{"compound": "amorphous Si72Al15Ti13 oxide", "method": "ML-HSE", "remark": "a learned potential made the glass", "estimated bandgap with tail states [eV]": 4.67}
{"compound": "ZrRhCu2", "space_group": "Cmcm", "method": "ML-r²SCAN", "Drude plasma energy ħΩ_p [eV]": 4.01}
{"compound": "ordered Ge0.625Si0.375O2", "space_group": "P3121", "method": "ML-r²SCAN", "static dielectric constant": 5.41}
{"compound": "Ag2 Al1 Bi1 S4", "space_group": "Pmn21", "method": "ML-r2SCAN+rVV10", "static dielectric constant": 13.3}
{"compound": "(110)-oriented Mg1 S4 V2 surface", "space_group": "Pnnm", "system": "from the bulk band edges", "method": "ML-HSE", "ionization potential [eV]": 5.86}
{"compound": "SrY2H4S2", "space_group": "I4/mmm", "method": "ML-r2SCAN, without spin-orbit coupling, over all directions", "electron band mass [mₑ]": 0.53}
{"compound": "Al1 In2 Mn1 Ni1 Sb1", "space_group": "P3m1", "method": "ML-HSE", "estimated energy band gap [eV]": 0.00}
{"compound": "Sb3In on amorphous HfO2 with 4.5 O/nm² between them", "method": "ML-r²SCAN", "remark": "a learned potential made the glass; this method failed a lab check", "gate electrode EWF [eV]": 4.83}